Machine-learning estimates, not calculations

{"compound": "monoclinic Pt3Si(11-1) on top of cubic SrPd2(111)", "method": "estimated r2SCAN+rVV10", "ideal work of separation (W_sep) [J m⁻²]": 2.83}
{"compound": "cubic ScPt3(110) on top of orthorhombic Ag2GeO3(001)", "method": "estimated r2SCAN+rVV10", "remark": "this method failed a lab check: work of separation", "ideal work of separation (W_sep) [J m⁻²]": 2.65}
{"compound": "tetragonal Cr5B3(001) on top of hexagonal CoSn(10-10)", "method": "estimated r2SCAN+rVV10", "ideal work of separation (W_sep) [J m⁻²]": 4.16}
{"compound": "P4/mmm CoPt(100) on Cmc21 SrBi2Ta2O9(100)", "method": "estimated r2SCAN+rVV10", "remark": "this method failed a lab check: work of separation", "ideal work of separation (W_sep) [J m⁻²]": 2.1}
{"compound": "I4/mmm BaO2(001) on I4/mmm CaO2(001)", "method": "estimated r2SCAN+rVV10", "ideal work of separation (W_sep) [J m⁻²]": 0.43}
{"compound": "tetragonal TaO2(100) on top of orthorhombic ScAlN2(010) [wurtzite (10-10)]", "method": "estimated r2SCAN+rVV10", "remark": "this method failed a lab check: work of separation", "ideal work of separation (W_sep) [J m⁻²]": 2.57}
{"compound": "cubic Pt(111) on top of monoclinic ZrTe3(001)", "method": "estimated r2SCAN+rVV10", "ideal work of separation (W_sep) [J m⁻²]": 1.51}
{"compound": "orthorhombic ZrPtGe(001) on top of orthorhombic VB(111)", "method": "estimated r2SCAN+rVV10", "ideal work of separation (W_sep) [J m⁻²]": 3.49}